Estimates, from a fitted model

For each compound: ML-estimated band gap [eV]; ML-estimated melting point [K]
monoclinic VCl2O (No. 5): 1.8 720
KAlSe2: 3.5 1100
C0.99N0.01: 4.6 2200
Li4Al2SnTeSe6: 2.1 1100
Cs3Bi0.1Sb1.9Cl9: 2.9 890
H4SbBr6N (C2/c): 2.6 380
InBi2AgSe5: 0.80 970
Ba3Al5Si3H9: 1.5 980
Hg1.2Cu1.8Te2IBr: 1.3 780
SrCd2N2: 1.0 1400
Sr2YSbTe5: 1.0 1300
LiTa3(ErO3)4: 2.9 2100
Rb3NaSn3O8: 3.7 1400
Cu2BaGeS2.4Se1.6: 2.3 1200
Mg2Se5Sb2: 1.3 1100
FeHg2I2Cl4: 2.6 560
Si3PdSO7: 2.8 1100
RbEu(MoO4)2: 3.3 1400
La7AlS12: 2.7 1800
Ho2Ge(NCl)2: 2.6 1400
Ag2BaSnS0.95Se3.05: 1.5 1100
ClO2SrY: 5.6 2000
Sn2SbS1.6Se0.4I3: 1.6 680
Al2Ni3H12O12: 4.0 950